Surrogate-model predictions

## I-42d CuInTe2(110) on I4/mmm PbF4(001)
ML-r²SCAN+rVV10 results
ideal work of separation (W$_{sep}$): 1.14 J/m2

## cubic ZrN (100)/orthorhombic MoP$_{2}$ (010) interface
ML-r²SCAN+rVV10 results
ideal work of separation (W$_{sep}$): 1.84 J/m2

## R-3m PdCoO2(01-12) on Pnma BaCO3(001)
ML-r²SCAN+rVV10 results
remark: this method failed a lab check: work of separation
ideal work of separation (W$_{sep}$): 0.38 J/m2

## I4/mcm Mo2B(101) on Pm-3n Nb3Sn(110)
ML-r²SCAN+rVV10 results
ideal work of separation (W$_{sep}$): 5.69 J/m2

## P4/nmm ZrSiS(001) on I4/mcm Ta2Ni(110)
ML-r²SCAN+rVV10 results
ideal work of separation (W$_{sep}$): 2.92 J/m2

## B2 TiTc (111)/fcc Cu (100) interface
ML-r²SCAN+rVV10 results
ideal work of separation (W$_{sep}$): 3.37 J/m2

## P4/mmm TiAl(001) on F-43m AlP(110)
ML-r²SCAN+rVV10 results
remark: this method failed a lab check: work of separation
ideal work of separation (W$_{sep}$): 3.21 J/m2

## tetragonal NbPd$_{3}$ (001)/orthorhombic BaB$_{2}$Se$_{6}$ (001) interface
ML-r²SCAN+rVV10 results
remark: this method failed a lab check: work of separation
ideal work of separation (W$_{sep}$): 2.31 J/m2

## Al (001)/Sr-terminated SrZrO$_{3}$ (010)
ML-r²SCAN+rVV10 results
remark: this method failed a lab check: a work of adhesion's change between two substrates
separation work: 1.06 J/m2

## cubic ThN (111)/CsCl-type YbIn (111) interface
ML-r²SCAN+rVV10 results
ideal work of separation (W$_{sep}$): 2.01 J/m2

## cubic LaMg$_{2}$ (111)/orthorhombic W$_{2}$C (010) interface
ML-r²SCAN+rVV10 results
ideal work of separation (W$_{sep}$): 3.65 J/m2

## Cmc21 Mg2PN3(100) on R-3m NaScO2(0001)
ML-r²SCAN+rVV10 results
ideal work of separation (W$_{sep}$): 1.12 J/m2

## CuPd (110)/Sr-terminated SrHfO$_{3}$ (101)
ML-r²SCAN+rVV10 results
remark: this method failed a lab check: a work of adhesion's change between two substrates
separation work: 1.43 J/m2

## I4/mmm Ba2SnO4(001) on I-42m Cu2HgGeS4(001)
ML-r²SCAN+rVV10 results
ideal work of separation (W$_{sep}$): 0.57 J/m2

## Fm-3m InTe(110) on F-43m AlSb(110)
ML-r²SCAN+rVV10 results
remark: this method failed a lab check: work of separation
ideal work of separation (W$_{sep}$): 0.91 J/m2

## P-3m1 SrZn2As2(0001) on Fm-3m PbS(111)
ML-r²SCAN+rVV10 results
ideal work of separation (W$_{sep}$): 0.64 J/m2